{"compound": "(001)-oriented CaPb4Se5 surface", "space_group": "I4/m", "method": "ML-r2SCAN+rVV10", "surface energy σ [J m⁻²]": 0.4}